Estimated by a model fitted to DFT

ML-HSE06 run on HfO2 (space group Pca21), La_Hf-Te_O pair finished: binding energy (positive if they attract) (La_Hf(-1) + Te_O(+4) → La_Hf–Te_O(+3)) = 1.35 eV
ML-HSE06 run on monoclinic ZrO2, Lu_Zr-Y_Zr complex finished: fixed-charge binding energy for Lu_Zr(0) + Y_Zr(+1) → Lu_Zr–Y_Zr(+1) = 1.1 eV
estimated HSE06 run on crystalline InGaZnO4, with Ga and Zn ordered in rows, B on Ga's site next to La on Zn's site finished: binding energy associated with B_Ga(0) + La_Zn(+1) → B_Ga–La_Zn(+1) = 0.44 eV
ML-predicted HSE06 run on hexagonal GaN, nearest-neighbor pair of a Ti_Ga substitution and carbon replacing a gallium atom finished: binding energy (positive if they attract) (C_Ga(+1) + Ti_Ga(0) → C_Ga–Ti_Ga(+1)) = 0.43 eV
ML-estimated HSE06 run on bulk hexagonal BN, Ca on B's site next to In on B's site finished: stabilization energy of the pair in Ca_B(+1) + In_B(+1) → Ca_B–In_B(+2) = 1.09 eV
estimated HSE06 run on wurtzite AlN, complex of Ca at an Al site and an extra, interstitial Cl atom finished: binding energy evaluated at mid-gap = 1.08 eV
ML-HSE06 run on zinc-blende SiGe (space group F-43m), nearest-neighbor pair of Ga in place of one Si atom and Al at a Si site, an ordered alloy finished: energy gain upon Al_Si(-1) + Ga_Si(-1) → Al_Si–Ga_Si(-2) = -0.31 eV
ML-estimated HSE06 run on diamond, complex of Sn replacing a C atom and interstitial F finished: fixed-charge binding energy for Sn_C(0) + F_i(-1) → Sn_C–F_i(-1) = 0.04 eV
ML-predicted HSE06 run on diamond cubic Si, Fe on Si's site next to interstitial Ni finished: binding energy for E_F pinned at the valence band's top = 0.19 eV
ML-HSE06 run on θ-Al2O3 (space group C2/m), first-neighbour pair formed by the Ca-on-Al substitution and La occupying one Al site finished: neutral complex dissociation energy = 0.47 eV
ML-predicted HSE06 run on β-Ga2O3, Mn on Ga's site next to interstitial Li finished: binding energy, neutral complex from neutral partners = 2.01 eV
estimated HSE06 run on zinc-blende ZnSe (space group F-43m), nearest-neighbour configuration of W occupying one Zn site and Ga occupying one Zn site finished: complex binding energy, Ga_Zn(+1) + W_Zn(+2) → Ga_Zn–W_Zn(+3) = -0.57 eV
ML-predicted HSE06 run on zinc-blende AlAs (space group F-43m), Be_Al-Na_i pair finished: pair binding energy (Be_Al(-1) + Na_i(+1) → Be_Al–Na_i(0)) = 0.51 eV
ML-HSE06 run on wurtzite ZnO, I on the O site next to a Cr_i interstitial finished: fixed-charge binding energy (q = +1) = 0.15 eV
ML-estimated HSE06 run on diamond-cubic Ge, As on Ge's site next to Te on Ge's site finished: neutral complex dissociation energy = 0.29 eV
estimated HSE06 run on α-BeO, 1NN complex of O substituting for Be with a single K interstitial finished: charge-conserving binding energy for O_Be(+1) + K_i(+1) → O_Be–K_i(+2) = 0.13 eV